Surrogate-model predictions

| Formula | Functional | Remark | Work of separation W_sep [J m-2] |
|---|---|---|---|
| rhombohedral NdAlO3 (01-12) covered by fcc Cu (111) | estimated r2SCAN+rVV10 | this method failed a lab check: work of separation | 1.06 |
| orthorhombic V6Si5 (010) covered by tetragonal Ta2Si (101) | estimated r2SCAN+rVV10 | - | 4.1 |
| monoclinic TiS3 (10-1) covered by tetragonal Ti2N (111) | estimated r2SCAN+rVV10 | this method failed a lab check: work of separation | 4.15 |
| hexagonal CdSe (0001)B covered by hexagonal Pt2B (0001) | estimated r2SCAN+rVV10 | this method failed a lab check: work of separation | 1.36 |
| P63/mcm Zr5Al3C(10-10) on P63/mmc MnSb(10-10) | estimated r2SCAN+rVV10 | - | 2.33 |
| rhombohedral LiPb (01-12) covered by orthorhombic HfSi2 (010) | estimated r2SCAN+rVV10 | - | 1.8 |
| M-LiTa3O8 (110) covered by rhombohedral RbDyO2 (10-14) | estimated r2SCAN+rVV10 | - | 0.79 |
| I-42d CaGeN2(110) on C2/c LaNbO4(22-1) | estimated r2SCAN+rVV10 | - | 1.86 |
| orthorhombic V6Si5 (010) covered by tetragonal HfH2 (101) | estimated r2SCAN+rVV10 | - | 3.19 |
| P63/mcm Mn5Ge3(10-10) on Fm-3m Cu(100) | estimated r2SCAN+rVV10 | - | 2.43 |
| film of Ti (0001) on KBr (001) | estimated r2SCAN+rVV10 | this method failed a lab check: a work of adhesion's change between two substrates | 0.59 |
| Pnma LaAsTe(100) on Cmcm KCuO2(010) | estimated r2SCAN+rVV10 | - | 1.34 |
| tetragonal HfO2 (001) covered by fcc Ag (100) | estimated r2SCAN+rVV10 | this method failed a lab check: work of separation | 0.68 |
| α-SnWO4 (010) covered by hexagonal SrAg5 (11-21) | estimated r2SCAN+rVV10 | this method failed a lab check: work of separation | 1.27 |
| film of Pb (111) on ZnF2 (110) | estimated r2SCAN+rVV10 | this method failed a lab check: a work of adhesion's change between two substrates | 0.43 |
| cubic YMg (111) covered by orthorhombic W2C (010) | estimated r2SCAN+rVV10 | - | 3.94 |
| trigonal CaSb2O6 (11-20) covered by CaCu5-type ThIr5 (10-10) | estimated r2SCAN+rVV10 | this method failed a lab check: work of separation | 3.6 |
| orthorhombic ZrGe2 (001) covered by ZrSi2-type HfGe2 (001) | estimated r2SCAN+rVV10 | - | 2.98 |
| film of TiN (001) on V2C (111) | estimated r2SCAN+rVV10 | this method has passed no lab check, and failed one on pairs that react | 3.03 |
| Im-3m W(110) on Pbca ZnAs(010) | estimated r2SCAN+rVV10 | this method failed a lab check: work of separation | 2.82 |
| rhombohedral CuGaO2 (01-12) covered by tetragonal Cu2CdGeSe4 (001) | estimated r2SCAN+rVV10 | - | 0.59 |
| fcc Al (100) covered by hexagonal Sc5Si3 (10-10) | estimated r2SCAN+rVV10 | - | 2.57 |
| NaCl-type ThGe (100) covered by cubic AcH2 (110) | estimated r2SCAN+rVV10 | - | 1.31 |
| rhombohedral KYS2 (10-14) covered by fcc Pt (111) | estimated r2SCAN+rVV10 | this method failed a lab check: work of separation | 1.33 |